Calculated results with some random noise added

Q: What does approximate HSE06 give for the C_O-K_i pair in α-quartz SiO2 (remark: C_O–K_i(+3) may not be converged; C_O–K_i(+2) may not be converged; the host may rearrange around C_O–K_i(+3))?
A: The position of the +3/+2 level above the VBM is 0.37 eV.

Task: estimate the approximate HSE06 result for a single Y atom replacing Hf paired with the In-on-Hf substitution at nearest-neighbour distance in m-HfO2 (remark: the host may rearrange around In_Hf–Y_Hf(0)).
Answer: E(0/-2) − E_VBM 1.18 eV